ML-HSE06 predicts that GaAsO4 [I41/a] has an optical dielectric constant of 3.4.
ML-HSE06 gives trigonal Ba$_{3}$CaSb$_{2}$O$_{9}$(01-12) surface [P-3m1] (from the bulk band edges) a valence band maximum below the vacuum level of 6.2 eV.